Zr2NbHg2NF13 (Cc) | ML-r2SCAN meta-GGA | estimated band gap volume deformation potential: 0.3 eV
C11H9AuN4S (Pc) | ML-r2SCAN+rVV10 | c-axis hole effective mass: 3 mₑ
YIrPdGe2 (P3m1) | ML-r2SCAN meta-GGA | interband imaginary permittivity ε″ at 0.5 eV: 49
ReTa6 (Cmcm) | ML-r2SCAN meta-GGA | ΔH_f (incl. SOC): -0.1 eV atom⁻¹
GdAtCl2 (C2/m) | ML-r2SCAN+rVV10 shifted to the HSE06 gap | estimated energy difference ΔE (absorption onset minus band gap): 0.19 eV
SeO3 (P21/m) | ML-HSE06 hybrid DFT | birefringence δ: 0.25
PbY2O4 (Fd-3m) | ML-r2SCAN meta-GGA | vibrational free energy at 50 K: 51 meV atom⁻¹
In3AlMo2 (Cmmm) | ML-r2SCAN meta-GGA | R(450 nm): 50 %